Estimates, from a fitted model

The ML-estimated work function characteristic of RbMn2F2 is 1.38 electron volts.